Approximate values from a learned model for known or invented materials (not first-principles results):

TbCrSi (P4/nmm)
functional: ML-DFT-r2SCAN
bulk modulus K: 85 GPa

NiMnSe₂ (P3̄m1, trigonal)
functional: ML-DFT-r2SCAN
bulk modulus K: 80 GPa